Estimated by a model fitted to DFT

We ran ML-predicted r²SCAN+rVV10 on R-3m Bi2Te2S(0001) on P63/mmc GaS(0001) and found that its work of separation is 0.2 J/m².
We ran ML-predicted r²SCAN+rVV10 on the CuAu$_3$(110) [Pm$\bar{3}$m]/Bi$_2$MgO$_6$(110) [P4$_2$/mnm] interface (remark: this method failed a lab check: work of separation) and found that its work of separation is 1.99 J/m².
When the K$_3$Sb(10$\bar{1}$1) [P6$_3$/mmc]/MoTe$_2$(0001) [P6$_3$/mmc] interface is calculated with ML-predicted r²SCAN+rVV10, the work of separation is 0.33 J/m².
We ran ML-predicted r²SCAN+rVV10 on the Ag$_3$Sn(100) [Pmmn]/NdAlO$_3$(0001) [R$\bar{3}$c] interface (remark: this method failed a lab check: work of separation) and found that its work of separation is 0.64 J/m².
When Im-3m Mo(111) on P63/mmc YSF(0001) is calculated with ML-predicted r²SCAN+rVV10 (remark: this method failed a lab check: work of separation), the work of separation is 1.12 J/m².
When I-4 Ni3P(100) on I-4 Cu2ZnGeTe4(001) is calculated with ML-predicted r²SCAN+rVV10 (remark: this method failed a lab check: work of separation), the work of separation is 2.21 J/m².
We ran ML-predicted r²SCAN+rVV10 on the Ba$_3$Nb$_2$O$_8$(0001) [R$\bar{3}$m]/Ba$_3$V$_2$O$_8$(0001) [R$\bar{3}$m] interface and found that its work of separation is 1.48 J/m².
We ran ML-predicted r²SCAN+rVV10 on the MoB$_2$(01$\bar{1}$2) [R$\bar{3}$m]/LiNbO$_2$(0001) [P6$_3$/mmc] interface (remark: this method failed a lab check: work of separation) and found that its work of separation is 1.48 J/m².
We ran ML-predicted r²SCAN+rVV10 on Fm-3m LiBr(100) on Pnma NaMgF3(101) and found that its work of separation is 0.65 J/m².
When the HgIn(01$\bar{1}$2) [R$\bar{3}$m]/ScAlN$_2$(100) [Pmc2$_1$] [wurtzite (11-20)] interface is calculated with ML-predicted r²SCAN+rVV10 (remark: this method failed a lab check: work of separation), the work of separation is 1.16 J/m².
We ran ML-predicted r²SCAN+rVV10 on the Pd(110) [Fm$\bar{3}$m]/HoAuSn(110) [F$\bar{4}$3m] interface (remark: this method failed a lab check: work of separation) and found that its work of separation is 3.82 J/m².
We ran ML-predicted r²SCAN+rVV10 on the Ta$_2$C(01$\bar{1}$1) [P$\bar{3}$m1]/Nd(0001) [P6$_3$/mmc] interface and found that its work of separation is 2.7 J/m².